## La4ZnIrPt6 (P4mm)
ML-DFT (r2SCAN) results
compression modulus: 117 GPa